Estimated by a model fitted to DFT

Calculations on tetragonal SnF4(001) with a monoclinic Ni3Sn4(001) overlayer with surrogate r²SCAN+rVV10 (remark: this method failed a lab check: work of separation) yield a work of interfacial separation of 0.5 J/m^2.
With surrogate r²SCAN+rVV10, we obtain for orthorhombic Ta5B6(010) with a hexagonal Zr(10-10) overlayer a work of interfacial separation of 5.2 J/m^2.